ML estimates for known or invented materials (not simulated directly)

With ML-r²SCAN+rVV10 with HSE06 band edges, we obtain for I-42d CuGaS2(110) on P42/mnm ZrO2(110) a valence band step from ZrO2 to CuGaS2 of 2.77 eV.

Calculations on Fm-3m KCl(100) on Cmc21 Bi2GeO5(110) with ML-r²SCAN+rVV10 with HSE06 band edges yield a valence band step from Bi2GeO5 to KCl of -0.92 eV.